According to ML-r²SCAN+rVV10, amorphous Hf37.5B1.2O30.7N30.7 (remark: a learned potential made the glass) has a density ρ of 9.99 g/cm^3. At the ML-DFT-HSE06 level, C12H16O3S [No. 44] shows a predicted E_gap of 4.93 eV. According to ML-r²SCAN+rVV10 with HSE06 band edges, F-43m BeTe(110) on P3221 SiO2(10-11), fit 2 has a hole barrier from BeTe into SiO2 of 3.75 eV. At the ML-r²SCAN, from the Fermi surface level, La3ZrS6 [Pnnm] shows a mean plasma frequency of 1.41 eV. At the ML-r²SCAN with hybrid band edges level, amorphous Si0.9Sn0.1O1.9 on GaN (remark: a learned potential made the glass; this method failed a lab check) shows a CBO (Si0.9Sn0.1O1.9 relative to GaN) of 2.39 eV. At the ML-r²SCAN with hybrid band edges level, a Ba2Ta2O7/indium arsenide stack (remark: a learned potential made the glass; this method failed a lab check) shows a CBO (Ba2Ta2O7 relative to InAs) of 3.34 eV. According to ML-r²SCAN and r²SCAN+rVV10, Cs3MgCl5 [No. 140] has an ε(0) of 6.17. According to ML-DFT-r2SCAN, Ge at infinite dilution in Ru [No. 194] has a heat of solution ΔH_sol from the pure element of 0.22 eV. At the ML-r²SCAN+U level, Cu3S2O8(OH)2 [No. 33] shows a rigidity modulus of 32.9 GPa. According to ML-DFT-r2SCAN, a dilute Ru solute in Pt [Fm-3m] has a heat of solution ΔH_sol from the pure element of -0.08 eV. According to ML-r²SCAN+rVV10, the C2/m tantalum diarsenide (20-1)/I4/mmm Sr4As2O(001) interface (remark: this method failed a lab check) has an ideal work of separation of 1.00 J m⁻². According to ML-DFT-r2SCAN, Mg3Si6As8 [No. 212] has an α_V/3 at room temperature of 5.5 10⁻⁶/K. According to ML-DFT-r2SCAN, LiTiHF6 [No. 19] (remark: without LO-TO splitting) has a highest phonon wavenumber at q = 0 (without LO–TO splitting) of 2640 1/cm. At the ML-r²SCAN+rVV10 with HSE06 band edges level, Pmc21 AlInN2(110) [wurtzite (10-10)] on Pna21 cadmium diphosphide (100) shows a hole barrier from AlInN2 into CdP2 of -1.07 eV. At the ML-DFT-r2SCAN level, Ca2La4ZnGa2Pt [No. 57] shows a rigidity modulus of 21.9 GPa. According to ML-DFT-r2SCAN, Sr3MgIrO6 [Ama2] has an effective mass of electrons of 5.9 m_e.